Compound & Method & Remark & Threshold voltage shift [V] \\
\hline
amorphous SiO2/HfO2 with a mixed-oxide dipole layer (75% Cs, 25% Ti) & ML-r²SCAN & a learned potential made the glass; this method failed a lab check; the HfO2 is largely crystalline & -1.722 \\
amorphous SiO2/HfO2 with a mixed-oxide dipole layer (75% Ac, 25% Dy) & ML-r²SCAN & a learned potential made the glass; this method failed a lab check; the HfO2 is largely crystalline & -0.550 \\
amorphous SiO2/HfO2 with a mixed-oxide dipole layer (50% W, 50% Ta) & ML-r²SCAN & a learned potential made the glass; this method failed a lab check; the HfO2 is largely crystalline & -0.224 \\
amorphous SiO2/HfO2 with a mixed-oxide dipole layer (75% Dy, 25% Tl) & ML-r²SCAN & a learned potential made the glass; this method failed a lab check; the HfO2 is largely crystalline & -0.589 \\
amorphous SiO2/HfO2 with an oxide layer of 50% Ag and 50% Lu, at 3.6×10¹⁴ cations/cm² & ML-r²SCAN & a learned potential made the glass; this method failed a lab check; the HfO2 is largely crystalline & -0.804 \\
amorphous SiO2/HfO2 with a mixed-oxide dipole layer (75% Sm, 25% Eu) & ML-r²SCAN & a learned potential made the glass; this method failed a lab check; the HfO2 is largely crystalline & -0.481 \\
amorphous SiO2/HfO2 with a mixed-oxide dipole layer (75% Sn, 25% Zr) & ML-r²SCAN & a learned potential made the glass; this method failed a lab check; the HfO2 is largely crystalline & -0.057 \\
amorphous SiO2/HfO2 with a mixed-oxide dipole layer (75% Sm, 25% Li) & ML-r²SCAN & a learned potential made the glass; this method failed a lab check; the HfO2 is largely crystalline & -0.640 \\
amorphous SiO2/HfO2 with a mixed-oxide dipole layer (50% Ba, 50% Lu) & ML-r²SCAN & a learned potential made the glass; this method failed a lab check; the HfO2 is largely crystalline & -0.869 \\
amorphous SiO2/HfO2 with a mixed-oxide dipole layer (75% Sr, 25% P) & ML-r²SCAN & a learned potential made the glass; this method failed a lab check; the HfO2 is largely crystalline & -0.944 \\
amorphous SiO2/HfO2 with a mixed-oxide dipole layer (75% La, 25% Sc) & ML-r²SCAN & a learned potential made the glass; this method failed a lab check; the HfO2 is largely crystalline & -0.540 \\
amorphous SiO2/HfO2 with a mixed-oxide dipole layer (75% Ge, 25% Nb) & ML-r²SCAN & a learned potential made the glass; this method failed a lab check; the HfO2 is largely crystalline & -0.105 \\